Estimates for ideal, clean interfaces

C2/m Al2O3(100) on I-42d CdGeAs2(100) by ML-predicted r2SCAN+rVV10 => work of separation 0.3 J/m^2
Pm-3m LaPd3(110) on P42/nmc HfO2(100) by ML-predicted r2SCAN+rVV10 (remark: this method failed a lab check: work of separation) => work of separation 1.5 J/m^2
YRh<sub>2</sub>(111) deposited on Zn(0001) by ML-predicted r2SCAN+rVV10 => work of separation 3.1 J/m^2
IrO<sub>2</sub>(110)/AgMg(110) interface by ML-predicted r2SCAN+rVV10 (remark: this method has passed no lab check, and failed one on pairs that react) => work of separation 3.1 J/m^2
WC-terminated W<sub>2</sub>C(110)/Au(001) interface by ML-predicted r2SCAN+rVV10 (remark: this method has passed no lab check, and failed one on pairs that react) => work of separation 3.1 J/m^2
GaSe(0001) (P63/mmc) grown on RbLaS2(0001) (R-3m) by ML-predicted r2SCAN+rVV10 => work of separation 0.1 J/m^2
F-43m AlSb(100) on I4/mmm Sr3Ti2O7(001) by ML-predicted r2SCAN+rVV10 => work of separation 1.1 J/m^2
BaPd(111) deposited on hexagonal Co(0001) by ML-predicted r2SCAN+rVV10 => work of separation 2.1 J/m^2
TaTe<sub>2</sub>(20-1) deposited on AgScSe<sub>2</sub>(10-10) by ML-predicted r2SCAN+rVV10 (remark: this method failed a lab check: work of separation) => work of separation 0.3 J/m^2
Si<sub>2</sub>N<sub>2</sub>O(010)/Pt(111) interface by ML-predicted r2SCAN+rVV10 (remark: this method failed its lab check) => work of separation 2.2 J/m^2
WC(11-20) deposited on YCu<sub>5</sub>(0001) by ML-predicted r2SCAN+rVV10 => work of separation 3.9 J/m^2
Fm-3m TiC(100) on P-6m2 NbN(10-10) by ML-predicted r2SCAN+rVV10 => work of separation 1.2 J/m^2
t-ZrO<sub>2</sub>(001) deposited on CuInSe<sub>2</sub>(101) by ML-predicted r2SCAN+rVV10 => work of separation 0.5 J/m^2
VB(001) deposited on Sb<sub>2</sub>TeSe<sub>2</sub>(0001) by ML-predicted r2SCAN+rVV10 (remark: this method failed a lab check: work of separation) => work of separation 1.4 J/m^2
Bi<sub>2</sub>Ir<sub>2</sub>O<sub>7</sub>(110) deposited on FeCo(110) by ML-predicted r2SCAN+rVV10 => work of separation 3 J/m^2
Ag<sub>3</sub>Sn(100) deposited on K<sub>2</sub>SnCl<sub>6</sub>(111) by ML-predicted r2SCAN+rVV10 (remark: this method failed a lab check: work of separation) => work of separation 0.3 J/m^2
Pm-3m Sc3InN(111) on Fd-3m LaRh2(111) by ML-predicted r2SCAN+rVV10 => work of separation 2.7 J/m^2
Cmcm ScGe(010) on P21/m Ta2Se3(10-1) by ML-predicted r2SCAN+rVV10 => work of separation 1.1 J/m^2
CuS<sub>2</sub>(110) deposited on Sr<sub>2</sub>Ta<sub>2</sub>O<sub>7</sub>(010) by ML-predicted r2SCAN+rVV10 (remark: this method failed a lab check: work of separation) => work of separation 0.4 J/m^2
ThN(100) deposited on VNi<sub>3</sub>(001) by ML-predicted r2SCAN+rVV10 => work of separation 3.5 J/m^2
P213 ZrOS(100) on Cmc21 SrBi2Ta2O9(100) by ML-predicted r2SCAN+rVV10 => work of separation 2.2 J/m^2
RuB<sub>2</sub>(100) deposited on NbSi<sub>2</sub>(10-10) by ML-predicted r2SCAN+rVV10 => work of separation 3.7 J/m^2
WO<sub>3</sub>(−101)/Pb(001) interface by ML-predicted r2SCAN+rVV10 (remark: this method failed a lab check: a work of adhesion's change between two substrates) => work of separation 0.6 J/m^2
β-gallia-structured Ga<sub>2</sub>O<sub>3</sub>(010)/La(001) interface by ML-predicted r2SCAN+rVV10 (remark: this method failed a lab check: a work of adhesion's change between two substrates) => work of separation 3.2 J/m^2
Ni<sub>3</sub>B(010) deposited on CuAlSe<sub>2</sub>(110) by ML-predicted r2SCAN+rVV10 (remark: this method failed a lab check: work of separation) => work of separation 2.4 J/m^2
VP(10-10) deposited on Ni<sub>2</sub>In<sub>3</sub>(01-11) by ML-predicted r2SCAN+rVV10 => work of separation 1.9 J/m^2
NbBO<sub>4</sub>(110) deposited on BaCl<sub>2</sub>(001) by ML-predicted r2SCAN+rVV10 => work of separation 0.4 J/m^2
HfS<sub>2</sub>(0001) deposited on InI(010) by ML-predicted r2SCAN+rVV10 => work of separation 0.3 J/m^2
P42/mnm MgF2(100) on F-43m BP(100) by ML-predicted r2SCAN+rVV10 => work of separation 0.4 J/m^2
I4/mmm HfH2(112) on F-43m SiC(110) by ML-predicted r2SCAN+rVV10 (remark: this method failed a lab check: work of separation) => work of separation 2.5 J/m^2
Fm-3m Cu(100) on P212121 BaSiO3(001) by ML-predicted r2SCAN+rVV10 (remark: this method failed a lab check: work of separation) => work of separation 0.7 J/m^2
Pa(101) deposited on Nb<sub>2</sub>B<sub>3</sub>(010) by ML-predicted r2SCAN+rVV10 => work of separation 4.4 J/m^2